Sr3Cd3Sn2O8 (R-3m, no. 166) / ML-B3LYP / static ε_r 16.1
Ra2CdWO6 (C2/m, no. 12) / ML-r²SCAN / static ε_r 28.1
TlIn2GaTe4 (I222, no. 23) / ML-r²SCAN / static ε_r 37.9
MgIn2O4 (Pnma) / ML-r2SCANh / static ε_r 20.7
SrAl5CO6 (P-1) / ML-r²SCAN / static ε_r 9.5
RaTm2Se4 (Pnma, no. 62) / ML-r2SCAN+rVV10 / static ε_r 14.3
MgFeAlO4 (Imma, no. 74) / ML-r2SCAN+U and HSE06 / static ε_r 11.0
LuAl3O6 (P2_1/c, no. 14) / ML-r²SCAN / static ε_r 13.7
CaCrO2 (R-3m) / ML-r2SCAN+U and HSE06 / static ε_r 11.9
zinc aluminate (Fd-3m, no. 227) / ML-r²SCAN / static ε_r 8.7
In20As9P3Se2S4O6 (P-1, no. 2) / ML-r²SCAN / static ε_r 15.2
Ga4Al6InSb7As2 (P2/c) / ML-r2SCANh / static ε_r 13.9
CaI2Cl4 (Imma, no. 74) / ML-HSEsol / static ε_r 10.5
Rb3VBrS3 (C2/c, no. 15) / ML-r²SCAN / static ε_r 6.9
magnesium orthosilicate (R-3, no. 148) / ML-HSE06 / static ε_r 5.45
PbMoO3(SeO3) (P2_1/c, no. 14) / ML-r²SCAN / static ε_r 21.5
Al2RuPdTe2 (I-42d, no. 122) / ML-r²SCAN / static ε_r 22.1
TlNbO2F2 (Pc, no. 7) / ML-r²SCAN / static ε_r 41.0
Ra3GeO5 (P6/m, no. 175) / ML-r²SCAN / static ε_r 16.2
RuPS (P2_1/c, no. 14) / ML-r²SCAN / static ε_r 24.1
Fe6Si3P4O22 (Pnma) / ML-r²SCAN / static ε_r 7.4
C6H5AgN2O2S (P21/c) / ML-r²SCAN / static ε_r 5.48
YCo3O6 (C2/m) / ML-r2SCAN+U+rVV10 and HSE06 / static ε_r 10.2
LiMn2MoO4 (I4/mmm, no. 139) / ML-r2SCAN+U and HSE06 / static ε_r 21.2
Ce2CuScS5 (Cmc2_1, no. 36) / ML-r²SCAN / static ε_r 22.5
NaSnTaO5 (C2/c, no. 15) / ML-r²SCAN / static ε_r 26.9
calcium telluride (Fm-3m, no. 225) / ML-r2SCAN and r2SCAN+rVV10 / static ε_r 11.0
Fr2Se (Fm-3m) / ML-r2SCAN and r2SCAN+rVV10 / static ε_r 7.2
Li4Sn4Te3Se3 (P-3m1, no. 164) / ML-r2SCAN and r2SCAN+rVV10 / static ε_r 113
K4Cd4BrCl7F4 (P-1) / ML-r²SCAN / static ε_r 7.9
TbBiO3 (Pnma, no. 62) / ML-r2SCAN+U and HSE06 / static ε_r 26.9
BaMo2I6 (C2/m, no. 12) / ML-r2SCANh / static ε_r 6.9